- Mg₂Si₂AsSb₃ [#5], lithium-for-magnesium substitution: ML-r²SCAN with HSE06 band edges (remark: further charges may be stable) (0/1−) acceptor level above the valence band 0.03 eV
- HfO₂/HfMg interface: ML-r²SCAN (remark: a learned potential made the glass) work per unit area to separate the interface without relaxation 2.37 J/m²
- UO₂(Ti₂O₄)·3H₂O [#14]: ML-r²SCAN+rVV10 effective mass (holes) 10.0 mₑ
- BaBeF₄ (barium beryllium fluoride) [#63], (100)-oriented surface: ML-r²SCAN valence band maximum below the vacuum level 8.06 eV
- Pt₃Sn(111) on top of SrF₂(111) (fluorite structure): ML-r²SCAN+rVV10 with HSE06 band edges Ec − EF at the interface 4.11 eV
- ScAlO₃ (scandium aluminum oxide) [#14], (111̄)-oriented surface: ML-r²SCAN+rVV10 E_surf 1.66 J/m²
- Hf3Ti4As4 [Immm]: ML-r²SCAN free-carrier plasma frequency 2.78 eV
- Mg₇Cd₃Se₂Te₈ [#156], (112̄0)-oriented surface: ML-r²SCAN valence band maximum below the vacuum level 5.79 eV
- Mg2Si3O8 [C2/m]: ML-HSE06 static εr 9.0
- garnet-type Sr₃Sc₂Ge₃O₁₂: ML-r²SCAN CBM effective mass 0.46 mₑ
- amorphous SiO₂/HfO₂ with a mixed-oxide dipole layer (75% Ac, 25% W): ML-r²SCAN (remark: a learned potential made the glass; this method failed a lab check; the HfO2 is largely crystalline) change in threshold voltage -0.513 V
- KCeAl₂CoPd [#115]: ML-r²SCAN shear modulus G 16.7 GPa
- CaNi4Al8 [I4/mmm]: ML-r²SCAN free-carrier plasma frequency 4.20 eV
- V₂AlC contact on β-Ga₂O₃(001): ML-r²SCAN with HSE06 band edges (remark: this method failed a lab check) Ec − EF at the interface -0.01 eV
- Mn2NiGe2Co2 [Imm2]: ML-r²SCAN shear modulus G 72 GPa
- amorphous Ge43As41Se16: ML-r²SCAN+rVV10 (remark: a learned potential made the glass) formation energy 0.05 eV atom⁻¹
- C2Br2F4 [P21/c]: ML-r²SCAN+rVV10 CBM effective mass 4.3 mₑ
- cubic CdS(110) with a rhombohedral RbDyS₂(101̄4) overlayer: ML-r²SCAN+rVV10 with HSE06 band edges (remark: 4f levels left out) valence band step from CdS to RbDyS₂ 0.05 eV
- InSe₃ (indium selenide) [#113]: ML-r²SCAN+rVV10 (remark: without LO-TO splitting) highest Γ-point phonon frequency 255 cm⁻¹
- C15 MgCu₂(110)/cubic SrSe(100) stack: ML-r²SCAN+rVV10 (remark: this method failed a lab check) ideal work of separation (W_sep) 0.91 J/m²
- Sn-Ge-Si glass (25 at.% Ge and 24 at.% Si, balance Sn): ML-r²SCAN+rVV10 (remark: a learned potential made the glass) dens. 5.44 g/cc
- ML GeSe on a Cu(110) electrode: ML-r²SCAN+rVV10 energy per unit area to separate the interface into unrelaxed slabs 1.83 J/m²
- Er₂CrS₄ (erbium chromium sulfide) [#29]: ML-r²SCAN static εr 18.6
- SiO₂ [#122], aluminum-for-silicon substitution: ML-r²SCAN with HSE06 band edges (remark: further charges may be stable) (0/1−) acceptor level above the valence band 2.78 eV